Estimated by a model fitted to DFT

At the estimated r²SCAN+rVV10 level, the Ca3AsN(110) (Pnma)/K2PdCl6(111) (Fm-3m) interface shows a work of separation of 1.7 J/m².
According to estimated r²SCAN+rVV10, Fm-3m Cu(111) on P6/mmm NbAu2(10-10) has a work of separation of 3.8 J/m².